Surrogate-model predictions

Formula, Space group, System, Method, Result
β-silicon nitride, -, Mn–Re defect pair (Mn_{Si}–Re_{Si}), ML-estimated HSE06, binding energy E_b (positive if bound) for (Mn_{Si}-Re_{Si})[2+] from Mn_{Si}[+] + Re_{Si}[+] -0.05 eV
zincblende gallium(III) arsenide, F-43m, Sr–Zn defect pair (Sr_{Ga}–Zn_{Ga}), ML-estimated HSE06, binding energy E_b (positive if bound) for Fermi energy at mid-gap -0.23 eV
m-hafnia, -, Fe–O defect pair (Fe_{Hf}–O_{Hf}), surrogate HSE06, binding energy E_b (positive if bound) for neutral defects 0.89 eV
HfZrO4 (HZO), Pc, "Se–Si defect pair (Se_{O}–Si_{Hf}), chemically ordered alloy", estimated HSE06, binding energy E_b (positive if bound) for Fermi level at the host's own trapped hole's level 2.44 eV
rhombohedral LAO, R-3c, N–Ta defect pair (N_{O}–Ta_{La}), ML-estimated HSE06, binding energy E_b (positive if bound) for Fermi energy at the conduction band edge 0.2 eV
diamond cubic Si, Fd-3m, interstitial Cu next to interstitial Cu, estimated HSE06, binding energy E_b (positive if bound) for neutral defects 0.63 eV
α-gallium(III) nitride, -, Li–Te defect pair (Li_{Ga}–Te_{N}), ML-predicted HSE06, binding energy E_b (positive if bound) for (Li_{Ga}-Te_{N})[2+] from Li_{Ga}[0] + Te_{N}[2+] 3.69 eV
4H-SiC, P63mc, Ga on Si's site next to interstitial Si, ML-HSE06, binding energy E_b (positive if bound) for (Ga_{Si}-Si_{i})[0] from Ga_{Si}[−] + Si_{i}[+] 0.83 eV
hexagonal lanthana, P-3m1, C–C defect pair (C_{La}–C_{O}), surrogate HSE06, binding energy E_b (positive if bound) for (C_{La}-C_{O})[5+] from C_{La}[+] + C_{O}[4+] 2.81 eV
diamond-cubic germanium, Fd-3m, O–Si defect pair (O_{Ge}–Si_{Ge}), ML-HSE06, binding energy E_b (positive if bound) for neutral defects 0.48 eV
alpha-aluminum oxide, -, F–Na defect pair (F_{i}–Na_{i}), ML-HSE06, binding energy E_b (positive if bound) for (F_{i}-Na_{i})[+] from F_{i}[0] + Na_{i}[+] 0.38 eV
cubic indium(III) phosphide, F-43m, Sn–Te defect pair (Sn_{In}–Te_{P}), ML-predicted HSE06, binding energy E_b (positive if bound) for neutral defects -0.42 eV
tetragonal germania, -, Ca–Ti defect pair (Ca_{Ge}–Ti_{Ge}), estimated HSE06, binding energy E_b (positive if bound) for (Ca_{Ge}-Ti_{Ge})[−] from Ca_{Ge}[−] + Ti_{Ge}[0] 0.27 eV
HfSiO4, I41/amd, P on Hf's site next to Sc on Si's site, ML-HSE06, binding energy E_b (positive if bound) for Fermi energy at the valence band edge 0.86 eV
monoclinic zirconium dioxide, -, Ca–Mn defect pair (Ca_{Zr}–Mn_{i}), ML-predicted HSE06, binding energy E_b (positive if bound) for (Ca_{Zr}-Mn_{i})[0] from Ca_{Zr}[2−] + Mn_{i}[2+] 1.31 eV
2H-molybdenum disulphide, -, F–N defect pair (F_{S}–N_{i}), ML-HSE06, binding energy E_b (positive if bound) for (F_{S}-N_{i})[−] from F_{S}[0] + N_{i}[−] 1.11 eV
wurtzite AlN, P63mc, La on Al's site next to Ta on Al's site, ML-predicted HSE06, binding energy E_b (positive if bound) for (La_{Al}-Ta_{Al})[0] from La_{Al}[0] + Ta_{Al}[0] 0.41 eV
wurtzite zinc(II) oxide, P6_3mc, defect pair of vanadium at an interstitial site and a Zn interstitial, ML-estimated HSE06, binding energy E_b (positive if bound) for (vanadium_{i}-Zn_{i})[3+] from vanadium_{i}[+] + Zn_{i}[2+] -0.61 eV
InGaZnO4 (IGZO), P2/m, "Ca–Sr defect pair (Ca_{Ga}–Sr_{In}), chemically ordered alloy", ML-predicted HSE06, binding energy E_b (positive if bound) for (Ca_{Ga}-Sr_{In})[0] from Ca_{Ga}[0] + Sr_{In}[0] 0.26 eV
beta-gallium(III) oxide, C2/m, W–Cr defect pair (W_{Ga}–Cr_{i}), surrogate HSE06, binding energy E_b (positive if bound) for (W_{Ga}-Cr_{i})[3+] from W_{Ga}[+] + Cr_{i}[2+] -0.64 eV
rutile titania, P4_2/mnm, Zr–Cu defect pair (Zr_{Ti}–Cu_{i}), estimated HSE06, binding energy E_b (positive if bound) for Fermi level at the host's own trapped hole's level 0.05 eV